Estimates, from a fitted model

The ML-estimated shear wave velocity of AgBr0.8Cu0.2 is close to 1.14 km/s.